Rough figures, taken from calculations and perturbed at random.

In approximate r2SCAN, the E_rel (lowest found at r = 4.49 Å, q = -2, zero at the nearest pair) associated with C on O's site next to Ti on Hf's site in monoclinic HfO2 (P21/c) is about 0.37 eV.
Turning to silver replacing zinc paired with silicon replacing zinc (AgZn–SiZn) in zinc oxide, the approximate r2SCAN E_rel (lowest found at r = 4.56 Å, q = +1, zero at the nearest pair) amounts to 0.6 eV.
Estimated E_rel (lowest found at r = 4.4 Å, q = +1, zero at the nearest pair) for antisite silicon on the carbon sublattice paired with vanadium replacing silicon in 4H-silicon carbide (approximate r2SCAN): about 0.84 eV.
This section concerns carbon replacing oxygen paired with fluorine replacing oxygen (CO–FO) in β-gallium oxide (C2/m, no. 12), whose E_rel (lowest found at r = 4.01 Å, q = -1, zero at the nearest pair) in approximate r2SCAN is about 0.70 eV.
The predicted E_rel (lowest found at r = 4.54 Å, q = +1, zero at the nearest pair) for lithium replacing gallium paired with a nitrogen monovacancy (LiGa–VN) in gallium nitride, using approximate r2SCAN, is about 1.3 eV.
Density functional theory with approximate r2SCAN puts the E_rel (lowest found at r = 2.95 Å, q = 0, zero at the nearest pair) for a germanium substitutional paired with a silicon substitutional (GeC–SiC) in cubic diamond (carbon) at about -3.0 eV.
Method: approximate r2SCAN; property: E_rel (lowest found at r = 4.57 Å, q = +2, zero at the nearest pair); structure: aluminum replacing zinc paired with fluorine replacing oxygen (AlZn–FO) in zinc oxide; value: about -0.3 eV.
With exchange and correlation described by approximate r2SCAN, the E_rel (lowest found at r = 4.34 Å, q = -2, zero at the nearest pair) for zinc replacing gallium paired with zinc replacing gallium (ZnGa–ZnGa) in β-gallium oxide (C2/m, no. 12) is 0.1 eV.
Approximate r2SCAN predicts the E_rel (lowest found at r = 4.52 Å, q = -2, zero at the nearest pair) for sulfur replacing phosphorus paired with a gallium monovacancy (SP–VGa) in gallium phosphide to be 1.04 eV.
With exchange and correlation described by approximate r2SCAN, the E_rel (lowest found at r = 4.27 Å, q = -1, zero at the nearest pair) for nitrogen replacing oxygen paired with titanium replacing zirconium (NO–TiZr) in monoclinic zirconia (P21/c, no. 14) is 0.1 eV.
Entry for nitrogen replacing oxygen paired with an oxygen monovacancy (NO–VO) in anatase titanium dioxide (I41/amd, no. 141) (remark: N_O–v_O(+1) is lower with its parts further apart; a level of N_O–v_O may be missing): approximate r2SCAN E_rel (lowest found at r = 4.51 Å, q = +1, zero at the nearest pair) = about 0.27 eV.
In the approximate r2SCAN description of aluminum replacing scandium paired with an oxygen monovacancy (AlSc–VO) in C-type scandium oxide, the E_rel (lowest found at r = 4.18 Å, q = +2, zero at the nearest pair) is 0.81 eV.
